1. Cs$_{3}$In$_{2}$I$_{6}$F$_{3}$(0001) slab [No. 164]: ML-DFT-r2SCAN valence band maximum below the vacuum level 5.96 eV
2. PrGa$_{11}$ [No. 141]: ML-DFT-r2SCAN modulus of rigidity (G) 19.4 GPa
3. monolayer PtS$_{2}$ supported on CuZn(110): ML-r2SCAN+rVV10 with HSE06 band edges (remark: this method failed a lab check) n-type barrier height 1.01 eV
4. Ni$_{3}$Nb/amorphous HfO$_{2}$ stack: ML-DFT-r2SCAN (remark: a learned potential made the glass; this method failed a lab check) WF_eff 4.12 eV
5. rhenium [No. 194], Sr as a dilute alloying solute: ML-DFT-r2SCAN solution energy relative to the elemental solute 5.72 eV
6. Co$_{2}$AlSi$_{2}$(01-11) on top of Si(100): ML-r2SCAN+rVV10 (remark: this method failed a lab check) ideal work of separation 2.48 J/m²
7. BaSe(100) on top of InSb(110): ML-r2SCAN+rVV10 (remark: this method failed a lab check) ideal work of separation 0.36 J/m²
8. V3Ge on GaP(001): ML-r2SCAN with HSE06 band edges (remark: this method failed a lab check) n-type barrier height 1.20 eV
9. BaSrCo2O6 [P-6m2]: ML-r2SCAN+U hole effective mass 2.74 m_e
10. Sc$_{5}$Co$_{4}$Ir$_{15}$ [No. 155]: ML-DFT-r2SCAN B$_{0}$ 246 GPa
11. Lu$_{6}$V$_{2}$O$_{9}$(101) slab [No. 2]: ML-DFT-r2SCAN valence band maximum below the vacuum level 2.65 eV
12. NdBa6Lu2Ta3O18 [I4/m]: ML-DFT-HSE06 (remark: 4f levels left out) predicted band gap 4.92 eV